Surrogate-model predictions

## Fm-3m HgPo(110) on Fm-3m ThN(110)
ML-predicted r2SCAN+rVV10 results
W$_{sep}$: 2 J m⁻²

## R-3m Sb(0001) on Fm-3m LaMg3(100)
ML-predicted r2SCAN+rVV10 results
W$_{sep}$: 1.5 J m⁻²

## orthorhombic Ni$_2$Si (100)/cubic BN (110)
ML-predicted r2SCAN+rVV10 results
remark: this method failed a lab check: work of separation
W$_{sep}$: 1.9 J m⁻²

## hexagonal Os (10$\bar{1}$0)/orthorhombic CaAg (001)
ML-predicted r2SCAN+rVV10 results
W$_{sep}$: 2.8 J m⁻²

## cubic TiN (100)/hexagonal Hf (10$\bar{1}$0)
ML-predicted r2SCAN+rVV10 results
W$_{sep}$: 2.7 J m⁻²

## Pnma ZrGe(010) on P63mc CdSe(10-10)
ML-predicted r2SCAN+rVV10 results
remark: this method failed a lab check: work of separation
W$_{sep}$: 1.1 J m⁻²

## cubic NiMnSb (111)/cubic CoSi$_2$ (111)
ML-predicted r2SCAN+rVV10 results
W$_{sep}$: 3.1 J m⁻²

## hexagonal Ti$_2$GaC (0001)/cubic CuI (100)
ML-predicted r2SCAN+rVV10 results
remark: this method failed a lab check: work of separation
W$_{sep}$: 2.2 J m⁻²